Formula & Space group & Case & Method & Remark & Formation energy (charge +2, Fermi level at VBM) [eV] \\
\hline
tetragonal calcium thioaluminate & I-4 & aluminum self-interstitial (Al_i), at the chemical potential limit most favorable to the defect & ML-r2SCAN with HSE06 band edges & further charges may be stable & -2.6 \\
In3AlP4 & P-43m & In vacancy, in the growth that favours it most & ML-r2SCAN with HSE06 band edges & further charges may be stable & 1.9 \\
hexagonal lithium hafnium nitride (Li2HfN2) & P6_3/mmc & carbon substituting for nitrogen (C_N), at the chemical potential limit most favorable to the defect & ML-r2SCAN with HSE06 band edges & further charges may be stable & 1.6 \\
monoclinic CoSnGe2O7 & C2 & oxygen vacancy (V_O), at the chemical potential limit most favorable to the defect & ML-r2SCAN with HSE06 band edges & further charges may be stable & -2.3 \\